{"formula": "Sr8Be2GeSi5La4O28", "sg": "P2", "xc": "ML-G0W0 with spin-orbit coupling", "predicted band gap [eV]": 7.1}
{"formula": "P-3m1 SrZn2As2(10-11) on P4/nmm Bi2OS2(001)", "xc": "ML-r2SCAN+rVV10 with HSE06 band edges", "valence offset (film less substrate) [eV]": 1.4}